Crystal, Symmetry, Functional, Valence-band hole effective mass [m_e]
Mn4ZnPo3C2O15, No. 82, ML-r2SCAN+U, 10
Ge2TcO6, P-31m, ML-r²SCAN, 2.8
Cs2EuI3Cl, No. 224, ML-r2SCAN+rVV10, 25
BaP2O6 (barium metaphosphate), No. 62, ML-r²SCAN, 7
Sr3(LaO3)As, No. 194, ML-r²SCAN, 0.6
Ag2Hf(PO4)2, No. 147, ML-r²SCAN, 8
CsNiInBr6, No. 149, ML-r2SCAN+U+rVV10, 6
Ag2SrAs4O12, No. 15, ML-r²SCAN, 6
Sr2Mg(BO3)2, P2/m, ML-r2SCAN+rVV10, 1.9
Tm2Mo2O7, Fd-3m, ML-r2SCAN+U, 2.1
Tb2Y3Sb2Pd2O16, No. 2, ML-r²SCAN, 6
XeF3, P-1, ML-r²SCAN, 4
Rb2YI2Cl2, No. 64, ML-r2SCAN+U+rVV10, 2.5
BaIn2F8, No. 12, ML-r²SCAN, 6
KNaHfBr6, P-31c, ML-r2SCAN+rVV10, 9
Al4SiAs2Te, No. 82, ML-r²SCAN, 0.5